ML-r2SCAN+rVV10 predicts that RbMo(PO4)F2 (P2_12_12_1, No. 19) has a predicted band gap of 1.0 eV.